Y15CuSe48(010) surface (space group #8) was studied in ML-r²SCAN+rVV10, where its γ_surf equals 0.51 J/m².